Values estimated by a neural network for materials that may not exist (not simulated directly)

1. Ni(001) in contact with RuSi(110) (caesium chloride structure): ML-r²SCAN+rVV10 (remark: this method failed a lab check) ideal work of separation 4.39 J m⁻²
2. Re(0001) in contact with YOF(0001) (rhombohedral oxyfluoride structure): ML-r²SCAN+rVV10 (remark: this method failed a lab check) ideal work of separation 0.56 J m⁻²